Surrogate-model predictions

surrogate HSE predicts that interstitial Cl next to interstitial N in wurtzite GaN (P63mc) has a binding energy (positive if they attract) (Cl_i(+1) + N_i(+1) → Cl_i–N_i(+2)) of 0.37 eV.
ML-estimated HSE predicts that a Sn dopant on a Si site neighboring a H interstitial defect (Sn_Si–H_i) in beta-silicon nitride has a binding energy (positive if they attract) (Sn_Si(0) + H_i(-1) → Sn_Si–H_i(-1)) of 1.01 eV.
surrogate HSE gives In-vacancy-assisted migration of In-site K in In2O3 (indium oxide) (Ia-3) (bixbyite, 5- charge state) a migration barrier of 2.19 eV.
ML-HSE gives a N dopant on a Si site neighboring a Cl interstitial defect (N_Si–Cl_i) in 4H-silicon carbide (P63mc) a binding energy (positive if they attract) (N_Si(-1) + Cl_i(+1) → N_Si–Cl_i(0)) of 3.05 eV.
estimated HSE gives a Sr dopant on a Si site neighboring a Na interstitial defect (Sr_Si–Na_i) in low quartz (silica) a binding energy (positive if they attract) (Sr_Si(0) + Na_i(+1) → Sr_Si–Na_i(+1)) of 1.18 eV.
estimated HSE predicts that a Sn dopant on an Al site neighboring a Be interstitial defect (Sn_Al–Be_i) in AlN (aluminum nitride) (remark: shallow levels aren't counted) has a transition level above valence band (+3/+1) of 2.66 eV.
surrogate HSE predicts that a Mg dopant on a Zn site neighboring a P dopant on a Te site (MgZn–PTe) in ZnTe (zinc telluride) has a binding energy (positive if they attract) (Fermi level at the valence band's top) of 0.27 eV.
ML-estimated HSE predicts that a substitutional Ag atom neighboring a Mn interstitial defect (Ag_Si–Mn_i) in Si (silicon) has a binding energy (positive if they attract) (Ag_Si(-1) + Mn_i(0) → Ag_Si–Mn_i(-1)) of 1.85 eV.
surrogate HSE gives a Ta dopant on a Ca site neighboring a H interstitial defect (Ta_Ca–H_i) in fluorite calcium fluoride (remark: shallow levels aren't counted) a transition level above valence band (+1/0) of 5.97 eV.
ML-HSE predicts that a N-on-O antisite neighboring a Ti dopant on a Si site (NO–TiSi) in sinoite (disilicon dinitride oxide) has a binding energy (positive if they attract) (between neutral defects) of -0.02 eV.
ML-HSE gives migration of the Zn interstitial in TiO2 (titanium dioxide) (I41/amd) (anatase, neutral charge state) a migration barrier of 0.85 eV.
ML-estimated HSE gives a C dopant on an O site neighboring a Cl dopant on an O site (CO–ClO) in ZnO (zinc oxide) a binding energy (positive if they attract) (C_O(+2) + Cl_O(+1) → C_O–Cl_O(+3)) of -0.62 eV.